Estimated by a model fitted to DFT

{"compound": "Pm-3m ZrRh3(111) on Fd-3m CoAl2O4(111)", "method": "surrogate r2SCAN+rVV10", "remark": "this method failed a lab check: work of separation", "work of separation W_sep [J/m2]": 2.33}